Estimates for ideal, clean interfaces

surrogate r²SCAN+rVV10 predicts that Cmcm FeAl6(111) on Fm-3m Au(111) has an interfacial work of separation of 2.67 J m⁻².